ML estimates (not calculations).

Crystal & Symmetry & Functional & Refractive index n (λ → ∞) \\
\hline
Cl4Cs2I2Si & Pnma & ML-r2SCAN+rVV10 shifted to the HSE06 gap & 1.83 \\
UV2O8 (uranyl metavanadate) & Pnma & ML-r2SCAN shifted to the HSE06 gap & 2.03 \\
As2O3 (arsenic trioxide) & P-421c & ML-r2SCAN+U shifted to the HSE06 gap & 1.91 \\
Nb7O19Tl & P-6c2 & ML-r2SCAN shifted to the HSE06 gap & 2.33 \\